ML-r²SCAN predicts that Mg₂Ga₂Si₂As₃P₃ in #50 has a vibrational free energy F_vib at T = 1000 K of -318 meV per atom.